# Predictions of a model fitted to DFT for real and hypothetical materials

Compound & Symmetry & Case & Method & Remark & Result \\
\hline
Ba2CaBi2 & Cmc21 & K on Ba's site, in the growth that favours it most & ML-r²SCAN+rVV10 with HSE06 band edges & further charges may be stable & midgap formation energy 0.69 eV \\
orthorhombic Al5 Ga1 Pd6 & Immm, no. 71 & - & ML-r2SCAN & - & heat of formation -0.84 eV/atom \\
monoclinic Mn1 Os2 Pd3 Te8 & C2/m, no. 12 & (1 0 $\bar{1}$) face & ML-r²SCAN+rVV10 & - & surface energy γ 0.62 J/m² \\
orthorhombic strontium thioindate (SrIn$_{2}$S$_{4}$) & Fddd, no. 70 & Mg$_{In}$ & ML-r²SCAN+rVV10 with HSE06 band edges & further charges may be stable & acceptor ionization energy (0/1−) 0.70 eV \\
orthorhombic Cs9 In4 P7 & Cmce, no. 64 & - & ML-r²SCAN+rVV10 & - & heat of formation -0.55 eV/atom \\
fcc Ag (100)/hexagonal NiSb (10$\bar{1}$1) interface & - & - & ML-r²SCAN+rVV10 & this method failed a lab check & work of separation (WoS) 2.12 J/m² \\
FrY4Sc3Te9S2 & P-1 & - & ML-r²SCAN+rVV10 & - & predicted band gap 1.02 eV \\
Zr4ZnC2 & Cmcm & (130) surface & ML-r²SCAN+rVV10 & - & vacuum work function 3.80 eV \\
monoclinic gallium(III) phosphate (GaPO$_{4}$) & P2$_{1}$, no. 4 & - & ML-r2SCAN & - & clamped-ion dielectric permittivity ε(∞) 2.39 \\
bcc elemental tantalum & - & niobium dissolved at low concentration & ML-r2SCAN & - & dissolution energy from the elemental solute 0.06 eV \\
Cs3Al3OSe5 & P-1 & (011) surface, from the bulk band edges & ML-HSE06 & - & ionization potential (IP) 4.89 eV \\
monoclinic In3 K2 O6 Tl1 & C2/m, no. 12 & Co$_{In}$ & an ML model of the study of a defect (r²SCAN, against HSE06's band edges) & further charges may be stable & defect formation energy for a midgap Fermi level, minimized over the allowed atomic chemical potentials 0.83 eV \\
orthorhombic Al1 Ge1 Na1 Se4 & I222, no. 23 & - & ML-r2SCAN & - & predicted band gap 2.02 eV \\
tetragonal calcium orthosilicate (Ca$_{2}$SiO$_{4}$) & I4/mmm, no. 139 & P$_{Si}$ & ML-r²SCAN with HSE06 band edges & further charges may be stable & acceptor ionization energy (0/1−) 4.80 eV \\
InAs0.625Sb0.375/In0.3125Al0.6875As on InP(001) & - & - & ML-HSE06 + spin-orbit coupling & this method failed a lab check & ΔE$_{v}$ (InAs$_{0.625}$Sb$_{0.375}$ relative to In$_{0.3125}$Al$_{0.6875}$As) 0.91 eV \\
amorphous SiO$_{2}$–Al$_{2}$O$_{3}$ (89.5 mol% SiO$_{2}$, 10.5 mol% Al$_{2}$O$_{3}$) & - & - & ML-r2SCAN & a learned potential made the glass & form. energy -2.93 eV/atom \\
interface of In$_{0.875}$Ga$_{0.125}$As with Cd$_{0.8125}$Mg$_{0.1875}$Se on InP$_{0.9375}$Sb$_{0.0625}$(001) & - & - & ML-HSE06 + spin-orbit coupling & this method failed a lab check & ΔE$_{c}$ (Cd$_{0.8125}$Mg$_{0.1875}$Se relative to In$_{0.875}$Ga$_{0.125}$As) 0.35 eV \\
hexagonal caesium hydride (CsH) & P6$_{3}$/mmc, no. 194 & - & ML-r2SCAN & - & clamped-ion permittivity ε$_{∞}$ computed with the r2SCAN functional 2.95 \\
Li3VS4 & I-42m & Mg on Li's site, in the growth that favours it most & ML-r²SCAN with HSE06 band edges & further charges may be stable & midgap formation energy 0.10 eV \\
tetragonal Au1 O2 Sr2 & I4/mmm, no. 139 & (1 0 7) face & ML-r2SCAN & - & vacuum work function 2.55 eV \\
interface of Cd$_{0.0625}$Zn$_{0.9375}$O with Al$_{0.1875}$Ga$_{0.8125}$N on Al$_{0.1875}$Ga$_{0.8125}$N(0001) & - & - & ML-HSE06 + spin-orbit coupling & this method failed a lab check & ΔE$_{v}$ (Cd$_{0.0625}$Zn$_{0.9375}$O relative to Al$_{0.1875}$Ga$_{0.8125}$N) 0.29 eV \\
tetragonal ordered CuSn$_{0.5}$Si$_{0.5}$P$_{2}$ & I$\bar{4}$, no. 82 & - & ML-r2SCAN & - & predicted band gap 0.00 eV \\
orthorhombic lanthanum titanium trioxide (LaTiO$_{3}$) & Pnma, no. 62 & La diffusion via vacancies, ion charge: 3, path: the easiest & ML-r²SCAN+U on a learned potential's paths & - & E$_{mig}$ 2.72 eV \\
monoclinic Bi1 P2 Se8 Tb1 Tl1 & Cm, no. 8 & - & ML-r2SCAN & - & clamped-ion dielectric permittivity ε(∞) 7.77 \\